Neural-network predictions for known or invented materials

[ML-GGA-PBEsol] rhombohedral SrOsO3 (R-3c, rhombohedral): electron-phonon resistivity at 300 K = 47 uOhm cm
[ML-HSE06 + spin-orbit coupling] In0.25Al0.1875Ga0.5625N/In0.25Al0.3125Ga0.4375N heterostructure, coherently strained to (0001)-oriented AlN (remark: this method failed a lab check): conduction band offset ΔE_c (positive if lower in In0.25Al0.1875Ga0.5625N) = 0.13 eV
[ML-r²SCAN+rVV10 with HSE06 band edges] Pm-3m Ca3PN(110) on Pn-3m Ag2O(100): valence band offset ΔE_v (positive if lower in Ag2O) = 1.10 eV
[ML-r²SCAN] MgFeTiN3 (Cc): static dielectric constant ε_0 = 17.2
[ML-r²SCAN+U+rVV10] Rb2TlTiI6 (P-1): heat of formation = -1.19 eV per atom
[ML-r²SCAN+rVV10 with HSE06 band edges] KZnF3(110)/hexagonal MoTe2(0001) interface: valence band offset ΔE_v (positive if lower in MoTe2) = -4.04 eV
[ML-r²SCAN+rVV10 with HSE06 band edges] hexagonal GaAlSe2 (P-6m2, hexagonal), vacant Al site (Va(Al)), in the growth environment that most promotes this defect (remark: further charges may be stable): defect formation enthalpy with the Fermi energy at midgap = 1.72 eV
[ML-HSE06 + spin-orbit coupling] GaAs0.625Sb0.375/InP on In0.375Al0.625As(001) (remark: this method failed a lab check): conduction band offset ΔE_c (positive if lower in GaAs0.625Sb0.375) = -0.11 eV
[ML-r²SCAN] Mn2NiPtN (P4/mmm): electron-phonon resistivity at 300 K = 32.9 uOhm cm
[ML-r²SCAN] rhombohedral Ca5Mg2Au (R-3, rhombohedral): free-carrier plasma frequency = 2.96 eV
[ML-r²SCAN with hybrid band edges] interface between a-NbTaO5 and GaN (remark: a learned potential made the glass; this method failed a lab check): ΔE_c (NbTaO5 relative to GaN) = 0.89 eV
[ML-r²SCAN] NiAl/Ge(111) Schottky junction: specific interfacial energy = 1.05 J/m2
[ML-r²SCAN] monoclinic Ba8Re (C2/m, monoclinic), (100) facet: E_surf = 0.29 J/m2
[ML-r²SCAN+rVV10] amorphous 52B2O3–31La2O3–17Ta2O5 (mol%) (remark: a learned potential made the glass): modulus of elasticity = 69 GPa
[ML-r²SCAN] Sr8Ag2Zn (C2/m): predicted energy gap = 0.00 eV
[ML-DD-RSH-CAM] tetragonal CdZnSiS4 (I-4, tetragonal), antisite Si on the S sublattice (Si(S)) (remark: further charges may be stable): acceptor ionization energy (0/−) = 2.76 eV